Values estimated by a neural network for possibly hypothetical materials (not calculations).

Calculations on CdAl2GeP4 (I-42m) with ML-r²SCAN yield a high-frequency dielectric constant ε_∞ (r2SCAN) of 8.9. Calculations on AgGeP2Se6 (P-31c, no. 163) with ML-r2SCAN and r2SCAN+rVV10 yield a high-frequency dielectric constant of 10.2.